Compound  Symmetry  Method  Estimated band gap [eV]
Y2Co2SnSiC  Cm  ML-HSE06 hybrid DFT  0.00